Surrogate-model predictions

Fm-3m BaO(100) on R-3m NaInS2(10-14)
functional: ML-r2SCAN+rVV10
work of separation: 0.85 J/m²

hexagonal Zr(10-10) deposited on rhombohedral PtTe(0001)
functional: ML-r2SCAN+rVV10
work of separation: 2.34 J/m²

rhombohedral Ti5Al2C3(0001) deposited on cubic HfW2(110)
functional: ML-r2SCAN+rVV10
work of separation: 4.37 J/m²

orthorhombic TiB(001) deposited on tetragonal Ti5Te4(100)
functional: ML-r2SCAN+rVV10
work of separation: 1.78 J/m²

cubic NaCl(100) deposited on tetragonal In2S3(001)
functional: ML-r2SCAN+rVV10
work of separation: 0.46 J/m²

I4/mcm Ni2B(110) on C2/m CoGe(110)
functional: ML-r2SCAN+rVV10
work of separation: 3.58 J/m²

cubic LaZn(100) deposited on cubic HfO2(111)
functional: ML-r2SCAN+rVV10
remark: this method failed a lab check: work of separation
work of separation: 1.45 J/m²

cubic SrTl(111) deposited on orthorhombic Cs2P3(001)
functional: ML-r2SCAN+rVV10
remark: this method failed a lab check: work of separation
work of separation: 0.27 J/m²

cubic SrMg(111) deposited on hexagonal Co(10-10)
functional: ML-r2SCAN+rVV10
work of separation: 2.66 J/m²

tetragonal Fe2B(001) deposited on monoclinic SnNb2O6(11-1)
functional: ML-r2SCAN+rVV10
remark: this method failed a lab check: work of separation
work of separation: 1.3 J/m²

rhombohedral LaCuO3(11-20) deposited on orthorhombic Ir2Si(001)
functional: ML-r2SCAN+rVV10
work of separation: 2.72 J/m²

rock salt-type SrO(001) with a V(110) overlayer
functional: ML-r2SCAN+rVV10
remark: this method failed a lab check: a work of adhesion's change between two substrates
work of separation: 1.3 J/m²

W(100) (Pm-3n) deposited on cubic CsPbCl3(100)
functional: ML-r2SCAN+rVV10
remark: this method failed a lab check: work of separation
work of separation: 1.49 J/m²

orthorhombic Nb3B4(001) deposited on cubic Nb3Al2C(100)
functional: ML-r2SCAN+rVV10
work of separation: 4.91 J/m²

Pb(111) on N-ended Ti3AlN(001) (antiperovskite structure)
functional: ML-r2SCAN+rVV10
remark: this method has passed no lab check, and failed one on pairs that react
work of separation: 1.41 J/m²

hexagonal Na3P(0001) deposited on trigonal BaMg2Sb2(0001)
functional: ML-r2SCAN+rVV10
work of separation: 1.27 J/m²